Estimated by a model fitted to DFT

We ran ML-r²SCAN+rVV10 on hexagonal Zr(0001) grown on tetragonal Dy2O2Te(101) (remark: this method failed a lab check: work of separation) and found that its work of separation is 2.08 J/m².
We ran ML-r²SCAN+rVV10 on A15 Cr3Si(110) grown on cubic SrS(100) (remark: this method failed a lab check: work of separation) and found that its work of separation is 1.61 J/m².
We ran ML-r²SCAN+rVV10 on cubic InP(110) grown on perovskite PrScO3(001) and found that its work of separation is 1.25 J/m².
When Pm-3m SmRh(110) on P3121 GeO2(10-11) is calculated with ML-r²SCAN+rVV10 (remark: this method failed a lab check: work of separation), the work of separation is 2.87 J/m².
When orthorhombic Nb2B3(010) grown on rutile RuO2(110) is calculated with ML-r²SCAN+rVV10, the work of separation is 4.51 J/m².
When α-MoB(001) grown on cubic PtSn2(110) is calculated with ML-r²SCAN+rVV10, the work of separation is 2.23 J/m².
When tetragonal TiSb2(110) grown on hexagonal Co(0001) is calculated with ML-r²SCAN+rVV10, the work of separation is 2.93 J/m².
When CuZn(110) on B-ended YB2(0001) (aluminium diboride structure) is calculated with ML-r²SCAN+rVV10 (remark: this method has passed no lab check, and failed one on pairs that react), the work of separation is 3.99 J/m².